Estimated by a model fitted to DFT

According to ML-estimated HSE06, a complex of Hf on the Ga site and Re replacing a Ga atom in β-Ga2O3 has a fixed-charge binding energy (q = +4) of -1.07 eV. According to estimated HSE06, the As-on-Hf substitution directly beside the V_O defect in monoclinic HfO2 in P21/c has a binding energy (positive if they attract) (Fermi level at the host's own trapped hole's level) of 0.3 eV.